Values estimated by a neural network for known or invented materials

Mn5Ga2Fe3Ru6 (P4/mmm) / ML-r2SCAN / electrical resistivity at 300 K 41 uOhm cm
hexagonal NdGa2(0001)/hexagonal Pm(0001) interface / ML-r2SCAN+rVV10 (remark: this method failed a lab check) / interface separation energy 2.9 J m⁻²